Machine-learning estimates, not calculations

{"formula": "Pt3Si(110) (C2/m)/MoO2(10-1) (P2_1/c) junction", "xc": "estimated r²SCAN+rVV10", "work of separation [J/m²]": 1.83}
{"formula": "La(001) on CaF2(111) (fluorite structure)", "xc": "estimated r²SCAN+rVV10", "remark": "this method failed a lab check: a work of adhesion's change between two substrates", "work of separation [J/m²]": 0.52}
{"formula": "P-31c Ti6O(0001) on I4/mcm Ta2Si(112)", "xc": "estimated r²SCAN+rVV10", "work of separation [J/m²]": 4.93}
{"formula": "Fm-3m Cu(111) on Pnma GeSe(001)", "xc": "estimated r²SCAN+rVV10", "remark": "this method failed a lab check: work of separation", "work of separation [J/m²]": 0.99}
{"formula": "Pm-3m YZn(100) on Fd-3m NdPt2(110)", "xc": "estimated r²SCAN+rVV10", "work of separation [J/m²]": 3.53}
{"formula": "Fm-3m Al(110) on P6/mmm YSi2(11-20)", "xc": "estimated r²SCAN+rVV10", "work of separation [J/m²]": 1.37}
{"formula": "ZnTe(110) (F-43m)/RbNdSe2(0001) (R-3m) junction", "xc": "estimated r²SCAN+rVV10", "work of separation [J/m²]": 0.19}
{"formula": "YSi2(11-20) (P6/mmm)/Cs2S3(110) (Cmc2_1) junction", "xc": "estimated r²SCAN+rVV10", "remark": "this method failed a lab check: work of separation", "work of separation [J/m²]": 0.51}
{"formula": "Pm-3m FeCo(110) on Fm-3m Co2MnSi(211)", "xc": "estimated r²SCAN+rVV10", "work of separation [J/m²]": 4.23}
{"formula": "Zn(0001) bonded to Mo2N(101)", "xc": "estimated r²SCAN+rVV10", "remark": "this method has passed no lab check, and failed one on pairs that react", "work of separation [J/m²]": 2.23}
{"formula": "Rh(110) (Fm-3m)/Zn2V2O7(021) (C2/m) junction", "xc": "estimated r²SCAN+rVV10", "remark": "this method failed a lab check: work of separation", "work of separation [J/m²]": 1.64}
{"formula": "Cu2CdGeS4(010) (Pmn2_1)/BiVO4(11-1) (C2/c) junction", "xc": "estimated r²SCAN+rVV10", "work of separation [J/m²]": 0.42}
{"formula": "Pt5Se4(001) (P2_1/c)/TmIn3(100) (Pm-3m) junction", "xc": "estimated r²SCAN+rVV10", "work of separation [J/m²]": 2.05}
{"formula": "Ti3O(0001) (P-31c)/NdMg2(100) (Fd-3m) junction", "xc": "estimated r²SCAN+rVV10", "work of separation [J/m²]": 2.79}
{"formula": "CsCl(110) (Pm-3m)/SiGe(110) (F-43m) junction", "xc": "estimated r²SCAN+rVV10", "work of separation [J/m²]": 0.31}
{"formula": "Ti(10-11) (P6_3/mmc)/Sn(100) (I4_1/amd) junction", "xc": "estimated r²SCAN+rVV10", "work of separation [J/m²]": 3.01}